| compound | symmetry | case | theory | remark | result |
|---|---|---|---|---|---|
| LaGeO3Cl | C2/m | neutral O vacancy, O-rich | ML-HSE | - | defect formation energy 3.5 eV |
| Y₃Ca₆N₈ | P3̄1m, trigonal | (112̄1) slab | ML-r²SCAN | - | work function 3.1 eV |
| Na₂SrCoO₄ | I4̄2m, tetragonal | (112) slab, from the bulk band edges | ML-HSE | - | ionization potential 5.6 eV |
| Mg₃Ge₂O₅(OH)₄ | P31m, trigonal | - | ML-r²SCAN+rVV10 | - | mean electron mass 0.5 electron masses |
| amorphous In₀.₄₁Mg₀.₃₅Ge₀.₁₈Zn₀.₀₆Ox | - | - | ML-r²SCAN+rVV10 | a learned potential made the glass | formation energy -2.1 eV/atom |
| amorphous As₀.₄₇S₀.₃₉Ga₀.₁₁Se₀.₀₃ | - | - | ML-r²SCAN+D3 | a learned potential made the glass | formation energy -0.2 eV/atom |
| β-Ga₂O₃(001) covered by Ag | - | - | ML-r²SCAN with HSE06 band edges | this method failed a lab check | electron barrier 1.3 eV |
| BaGe₇N₁₀ | Pc, monoclinic | v_N | ML-DD-RSH-CAM | further charges may be stable | transition level above valence band (+1/0) 2.9 eV |